Ba4BiTe2 (space group #141)
functional: ML-r2SCAN+rVV10
resistivity–mean free path product along the worst axis: 179 ×10⁻¹⁶ Ω m²

Ba9Pb3N2 (space group P-3m1)
functional: ML-r2SCAN+rVV10
resistivity–mean free path product along the worst axis: 190 ×10⁻¹⁶ Ω m²

AgAl6Y4Zn3 (space group #12)
functional: ML-r2SCAN
resistivity–mean free path product along the worst axis: 27.8 ×10⁻¹⁶ Ω m²

AgAl2Ge2Ir2Mn (space group #115)
functional: ML-r2SCAN
resistivity–mean free path product along the worst axis: 27.9 ×10⁻¹⁶ Ω m²

BGaNb2 (space group #194)
functional: ML-r2SCAN
resistivity–mean free path product along the worst axis: 24.9 ×10⁻¹⁶ Ω m²

Ag4In3La2 (space group #64)
functional: ML-r2SCAN
resistivity–mean free path product along the worst axis: 24.8 ×10⁻¹⁶ Ω m²

Hf3Cu2Ni (space group P4/mmm)
functional: ML-r2SCAN
resistivity–mean free path product along the worst axis: 18.2 ×10⁻¹⁶ Ω m²

Co2FePt2 (space group #65)
functional: ML-r2SCAN
resistivity–mean free path product along the worst axis: 12.7 ×10⁻¹⁶ Ω m²

AgGdSb2 (space group #129)
functional: ML-r2SCAN
resistivity–mean free path product along the worst axis: 113 ×10⁻¹⁶ Ω m²

Ba5GeHf (space group #123)
functional: ML-r2SCAN
resistivity–mean free path product along the worst axis: 112 ×10⁻¹⁶ Ω m²

CuRhY2 (space group #11)
functional: ML-r2SCAN
resistivity–mean free path product along the worst axis: 22.8 ×10⁻¹⁶ Ω m²

Al2Hf6Rh (space group #189)
functional: ML-r2SCAN
resistivity–mean free path product along the worst axis: 30.7 ×10⁻¹⁶ Ω m²